Formula  Space group  Case  Theory  Valence band maximum below the vacuum level [eV]
Mg3Al4N6  P-3m1  (11-20) surface  ML-DFT (r2SCAN)  4.31